Output of a DFT surrogate for materials that may not exist:

ML-r2SCAN run on amorphous Co55Ti32Cu13 (remark: a learned potential made the glass; the modulus is about 15% above a fully relaxed glass's) finished: E-modulus = 132 GPa
ML-r2SCAN run on In₉Ga₃Pd₂Au₁₉ [P3m1, trigonal] finished: B_0 = 105 GPa